Machine-learning estimates, not calculations

At the surrogate HSE06 level, a Sn dopant on an In site adjacent to a Na interstitial defect in zinc-blende InP (F-43m, cubic) shows an association energy (positive means attraction) for (Sn_{In}-Na_{i})^{0} formed from Sn_{In}^{+1} + Na_{i}^{+1} + 2 e⁻ of -0.27 eV.
At the ML-predicted HSE06 level, a Sc dopant on a Hf site adjacent to a W dopant on a Hf site in ferroelectric orthorhombic HfO2 shows an association energy (positive means attraction) for (Sc_{Hf}-W_{Hf})^{-7} formed from Sc_{Hf}^{-1} + W_{Hf}^{-6} of -0.64 eV.
According to estimated HSE06, a Mg dopant on a Ga site adjacent to an Y dopant on a Ga site in ZB GaAs has an association energy (positive means attraction) for (Mg_{Ga}-Y_{Ga})^{-1} formed from Mg_{Ga}^{-1} + Y_{Ga}^{0} of -0.01 eV.
At the estimated HSE06 level, a Ga dopant on a Si site adjacent to a Se dopant on a Si site in 4H-SiC shows an association energy (positive means attraction) for neutral pair from neutral constituents of 2.53 eV.